Approximate values from a learned model for known or invented materials:

Compound; Theory; Remark; Electron barrier from the first layer into the second [eV]
Zn0.875Mg0.125S0.25Te0.75–AlAs1−xPx (x = 0.0625) heterointerface (substrate: In0.75Al0.25P(001)); ML-HSE06 with spin–orbit coupling; this method failed a lab check; -0.3
InxGa1−xAs (x = 0.75)–In0.25Al0.5625Ga0.1875As0.25Sb0.75 heterointerface (substrate: GaSb(001)); ML-HSE06 with spin–orbit coupling; this method failed a lab check; 1.1
GaAs/Hg0.5Mg0.5S on ZnSe(001); ML-HSE06 with spin–orbit coupling; this method failed a lab check; -0.6
GaAs1−xPx (x = 0.0625)–InxGa1−xAs (x = 0.25) heterointerface (substrate: Ge(110)); ML-HSE06 with spin–orbit coupling; this method failed a lab check; -0.2
MgxZn1−xO (x = 0.125)–In0.375Al0.1875Ga0.4375N heterointerface (substrate: AlN(0001)); ML-HSE06 with spin–orbit coupling; this method failed a lab check; -0.6
Si0.21875Ge0.78125/Si0.25Ge0.75 on Si(001); ML-HSE06 with spin–orbit coupling; this method failed a lab check; 0.0
In0.0625Al0.125Ga0.8125N/Mg0.125Cd0.125Zn0.75O on AlN(0001); ML-HSE06 with spin–orbit coupling; this method failed a lab check; -0.5
GaAs–Al0.625Ga0.375As0.6875P0.3125 heterointerface (substrate: In0.25Ga0.75As(110)); ML-HSE06 with spin–orbit coupling; this method failed a lab check; 0.4
MgS1−xTex (x = 0.6875)–ZnTe heterointerface (substrate: In0.625Al0.375As(001)); ML-HSE06 with spin–orbit coupling; this method failed a lab check; 0.2
Al0.3125Ga0.6875As0.875Sb0.125–InxAl1−xAs (x = 0.25) heterointerface (substrate: InP(001)); ML-HSE06 with spin–orbit coupling; this method failed a lab check; 0.3
CdSe–InxAl1−xAs (x = 0.6875) heterointerface (substrate: InP(001)); ML-HSE06 with spin–orbit coupling; this method failed a lab check; 0.3
Ge0.875Sn0.125/Si0.09375Ge0.78125Sn0.125 on Si0.21875Ge0.78125(001); ML-HSE06 with spin–orbit coupling; this method failed a lab check; 0.1
ZnTe–CdSe1−xTex (x = 0.125) heterointerface (substrate: GaSb(001)); ML-HSE06 with spin–orbit coupling; this method failed a lab check; -1.3
GaAs1−xPx (x = 0.125)–HgxCd1−xS (x = 0.0625) heterointerface (substrate: InP(001)); ML-HSE06 with spin–orbit coupling; this method failed a lab check; -0.3
ZnxMg1−xSe (x = 0.25)–In0.5Ga0.5As0.75P0.25 heterointerface (substrate: InP(001)); ML-HSE06 with spin–orbit coupling; this method failed a lab check; -0.8
In0.5Al0.5As0.75Sb0.25–InAs heterointerface (substrate: InP(001)); ML-HSE06 with spin–orbit coupling; this method failed a lab check; -0.8